Estimated by a model fitted to DFT

SiSe2(010) deposited on BaSnO3(110)
functional: surrogate r2SCAN+rVV10
ideal work of separation: 0.34 J m-2

Fe(100) deposited on Ta(100)
functional: surrogate r2SCAN+rVV10
ideal work of separation: 4.3 J m-2

Ag3Sn(021) deposited on Pt2Ge(11-21)
functional: surrogate r2SCAN+rVV10
ideal work of separation: 2.11 J m-2

cubic La(100) deposited on LiF(100)
functional: surrogate r2SCAN+rVV10
remark: this method failed a lab check: work of separation
ideal work of separation: 0.3 J m-2

Pnma SrCaSi(001) on P42/mnm ZnF2(100)
functional: surrogate r2SCAN+rVV10
ideal work of separation: 1.94 J m-2

C2/m CuAl(10-1) on R-3m RbLaO2(10-14)
functional: surrogate r2SCAN+rVV10
remark: this method failed a lab check: work of separation
ideal work of separation: 1.42 J m-2

P4/mmm FePt(001) on P-3m1 Rb2PtC2(10-10)
functional: surrogate r2SCAN+rVV10
remark: this method failed a lab check: work of separation
ideal work of separation: 0.49 J m-2

Au(111) deposited on LaRh2(111)
functional: surrogate r2SCAN+rVV10
ideal work of separation: 2.76 J m-2

BaGeF6(10-10) deposited on MgTe2(100)
functional: surrogate r2SCAN+rVV10
ideal work of separation: 0.4 J m-2

YAg(111) deposited on CoSi(110)
functional: surrogate r2SCAN+rVV10
ideal work of separation: 2.96 J m-2

Hf3Ge2(110) deposited on CsCuO(100)
functional: surrogate r2SCAN+rVV10
remark: this method failed a lab check: work of separation
ideal work of separation: 1.71 J m-2

BaNbO3(110) deposited on P(010)
functional: surrogate r2SCAN+rVV10
remark: this method failed a lab check: work of separation
ideal work of separation: 0.59 J m-2

V2AlC(0001) deposited on Ge(111)
functional: surrogate r2SCAN+rVV10
remark: this method failed a lab check: work of separation
ideal work of separation: 3.36 J m-2

LaZn5(0001) deposited on Al(111)
functional: surrogate r2SCAN+rVV10
ideal work of separation: 2.42 J m-2

KMgH3(110) deposited on Gd3BiO3(100)
functional: surrogate r2SCAN+rVV10
ideal work of separation: 1.26 J m-2

Im-3m Nb(110) on Pnma BaCl2(001)
functional: surrogate r2SCAN+rVV10
remark: this method failed a lab check: work of separation
ideal work of separation: 0.7 J m-2

YMg(110) deposited on TiRu(100)
functional: surrogate r2SCAN+rVV10
ideal work of separation: 3.88 J m-2

Os(0001) on WO2(111) (tugarinovite structure)
functional: surrogate r2SCAN+rVV10
remark: this method has passed no lab check, and failed one on pairs that react
ideal work of separation: 3.01 J m-2

R-3m B13C2(0001) on Pm-3m PrMg(111)
functional: surrogate r2SCAN+rVV10
ideal work of separation: 4.44 J m-2

BaPd(111) deposited on MgBr2(0001)
functional: surrogate r2SCAN+rVV10
remark: this method failed a lab check: work of separation
ideal work of separation: 0.33 J m-2

Ti3AlC2(0001) deposited on HoHg(111)
functional: surrogate r2SCAN+rVV10
ideal work of separation: 3.06 J m-2

Co2MnSn(111) deposited on Ru(10-11)
functional: surrogate r2SCAN+rVV10
ideal work of separation: 5.05 J m-2

P63/mmc Ti2GaC(0001) on Fm-3m MnSe(100)
functional: surrogate r2SCAN+rVV10
remark: this method failed a lab check: work of separation
ideal work of separation: 2.72 J m-2

TiC(100) deposited on MnO2(100)
functional: surrogate r2SCAN+rVV10
remark: this method failed a lab check: work of separation
ideal work of separation: 1.98 J m-2

P21/c Pt5Se4(001) on Fm-3m MgSe(100)
functional: surrogate r2SCAN+rVV10
remark: this method failed a lab check: work of separation
ideal work of separation: 0.66 J m-2

P42/mnm MoO2(100) on R-3m Bi3Se4(0001)
functional: surrogate r2SCAN+rVV10
ideal work of separation: 0.26 J m-2

HfSiS(001) deposited on IrSi(011)
functional: surrogate r2SCAN+rVV10
ideal work of separation: 0.95 J m-2

BaSiO3(001) deposited on PbSb2O6(11-20)
functional: surrogate r2SCAN+rVV10
ideal work of separation: 1.11 J m-2

YbHg(110) deposited on B(11-20)
functional: surrogate r2SCAN+rVV10
remark: this method failed a lab check: work of separation
ideal work of separation: 2.98 J m-2

La2BiO2(101) deposited on NaInSe2(10-11)
functional: surrogate r2SCAN+rVV10
remark: this method failed a lab check: work of separation
ideal work of separation: 1.02 J m-2

SbI3(01-12) deposited on KSmS2(0001)
functional: surrogate r2SCAN+rVV10
ideal work of separation: 0.31 J m-2

Mo3Ge(100) deposited on ScAlO3(100)
functional: surrogate r2SCAN+rVV10
remark: this method failed a lab check: work of separation
ideal work of separation: 1.87 J m-2